Estimated by a model fitted to DFT

estimated hybrid DFT (HSE06) predicts that Ca on Si's site next to S on O's site in alpha-quartz SiO2 (P3221) has a pair binding energy (> 0 is attractive) for Ca_Si⁺¹ + S_O⁺¹ -> (Ca_Si–S_O)⁺² of 5.43 eV.